Surrogate-model predictions

formula	symmetry	system	functional	remark	result
aluminum(III) oxide (Al2O3)	#12	N_i migration, θ-phase, 3+ charge state	ML-estimated DFT (r2SCAN)	-	migration barrier 1.21 eV
monoclinic zirconium(IV) oxide	-	Fe–Ti complex (Fe_i–Ti_Zr)	ML-estimated hybrid DFT (HSE06)	shallow levels aren't counted	acceptor level (-/0) above Ev 4.07 eV
anatase (titanium(IV) oxide)	-	B–As complex (BTi–AsO)	surrogate hybrid DFT (HSE06)	-	binding energy (positive means attraction) for As_O (q = +7) + B_Ti (q = -1) → (As_O–B_Ti) (q = +6) 2.92 eV
hafnium zirconate (HfZrO4)	#7	Sr–Mn complex (SrZr–MnZr), an ordered alloy	ML-hybrid DFT (HSE06)	-	binding energy (positive means attraction) for Mn_Zr (q = 0) + Sr_Zr (q = -2) → (Mn_Zr–Sr_Zr) (q = -2) 0.28 eV
zinc-blende ZnS	#216	N–Li complex (NS–LiZn)	ML-predicted hybrid DFT (HSE06)	-	binding energy (positive means attraction) for Li_Zn (q = -1) + N_S (q = +1) → (Li_Zn–N_S) (q = 0) 1.05 eV
polar orthorhombic hafnium(IV) oxide	#29	Li–C complex (Li_i–C_O)	ML-predicted hybrid DFT (HSE06)	shallow levels aren't counted	transition level (-/+) above Ev 2.91 eV
beryllium monoxide (BeO)	#186	diffusion of O-site C via O vacancies, wurtzite, 2+ charge state	ML-estimated DFT (r2SCAN)	-	migration barrier 2.58 eV
2H-tungsten(IV) selenide	-	Mg–C complex (MgW–CSe)	ML-hybrid DFT (HSE06)	-	binding energy (positive means attraction) for C_Se (q = -1) + Mg_W (q = -1) → (C_Se–Mg_W) (q = -2) 0.39 eV
germanium (Ge)	-	Zr–Sn complex (ZrGe–SnGe)	ML-hybrid DFT (HSE06)	-	binding energy (positive means attraction) for EF at the VBM -0.01 eV
carbon (C)	#227	diffusion of C-site Be via C vacancies, diamond-cubic, 2- charge state	ML-hybrid DFT (HSE06)	-	migration barrier 4.89 eV
cadmium(II) telluride (CdTe)	-	In_i migration, 1+ charge state	ML-estimated DFT (r2SCAN)	-	migration barrier 0.9 eV
zinc telluride (ZnTe)	-	C_i migration, 2- charge state	ML-predicted DFT (r2SCAN)	-	migration barrier 0.78 eV
c-boron monoarsenide	-	Li–Ag complex (Li_i–Ag_B)	ML-estimated hybrid DFT (HSE06)	-	binding energy (positive means attraction) for EF at midgap 1.26 eV
indium gallium zinc oxide (InGaZnO4)	#10	vacancy–Hf complex (VIn–HfZn), an ordered alloy	ML-estimated hybrid DFT (HSE06)	shallow levels aren't counted	transition level (0/2+) above Ev 0.66 eV
magnesium monoxide (MgO)	-	S–S complex (SO–SO)	surrogate hybrid DFT (HSE06)	shallow levels aren't counted	triple donor level (2+/3+) above Ev 0.39 eV
aluminium nitride (AlN)	-	Li–Cd complex (LiAl–CdAl)	ML-predicted hybrid DFT (HSE06)	-	binding energy (positive means attraction) for EF at midgap -1.06 eV
bixbyite diindium trioxide	#206	Zn–Sc complex (ZnIn–ScIn)	ML-predicted hybrid DFT (HSE06)	-	binding energy (positive means attraction) for Sc_In (q = 0) + Zn_In (q = 0) → (Sc_In–Zn_In) (q = 0) 0.24 eV
zircon-type ZrSiO4	-	Na–Ca complex (Na_i–Ca_Zr)	ML-hybrid DFT (HSE06)	-	binding energy (positive means attraction) for neutral defects 5.86 eV
TiSi2	Fddd	Pt migration by the vacancy mechanism, C54, on Si's site, paired with a vacancy of Si	surrogate DFT (r2SCAN)	-	migration barrier 1.6 eV
nickel monosilicide (NiSi)	#62	diffusion of Ni-site P via Ni vacancies, orthorhombic	estimated DFT (r2SCAN)	-	migration barrier 2.1 eV
4H-carborundum	#186	N–Be complex (N_i–Be_Si)	estimated hybrid DFT (HSE06)	shallow levels aren't counted	double donor level (+/2+) above Ev 0.13 eV
elemental silicon (Si)	-	diffusion of Si-site Lu via Si vacancies, 3+ charge state	ML-hybrid DFT (HSE06)	-	migration barrier 2.52 eV
β-trisilicon tetranitride	-	C–Mg complex (C_i–Mg_Si)	estimated hybrid DFT (HSE06)	-	binding energy (positive means attraction) for Mg_Si (q = -2) + C_i (q = +1) → (Mg_Si–C_i) (q = -1) 1.9 eV
rutile SnO2	P42/mnm	Ga on O's site next to interstitial vanadium (V, which isn't a vacancy)	ML-hybrid DFT (HSE06)	-	binding energy (positive means attraction) for Ga_O (q = +3) + vanadium_i (q = +3) → (Ga_O–vanadium_i) (q = +6) -1.88 eV